Output of a DFT surrogate:

When Li3OBr (space group P63/mmc) is calculated with ML-r2SCAN, the mean lattice thermal conductivity with one isotope of each element at 300 K by the Boltzmann equation in r2SCAN is 3.9 W/(m K).
We ran ML-r2SCAN on N6Ti3W (space group P63/mcm) and found that its plasma frequency is 1.72 eV.
When the (0001) C2KS2Zr3 surface (space group R-3m) is calculated with ML-PBEsol, the surface energy is 0.61 J/m².
We ran ML-HSE06 on BrDyO3Ti (space group C2/m) (remark: without LO-TO splitting) and found that its highest zone-center phonon frequency is 785 cm⁻¹.